Q: What does ML-r²SCAN give for Rb2PaF7 in C2/m?
A: The phonon contribution to the Helmholtz free energy (T = 50 K) is 39 meV atom⁻¹.